At the ML-r2SCAN meta-GGA level, La5PdSn2 (Pbam, no. 55) shows a colour CIELAB (L*) of 75.3. At the ML-r2SCAN meta-GGA level, Gd2SiGa (P4/mmm) shows a colour CIELAB (L*) of 76.5. According to ML-r²SCAN+rVV10, Ca2AlGeAs (P2_1/m, no. 11) has a colour CIELAB (L*) of 69.9. At the ML-r2SCAN meta-GGA level, MgZr3In4 (P4/mmm, no. 123) shows a colour CIELAB (L*) of 76.2.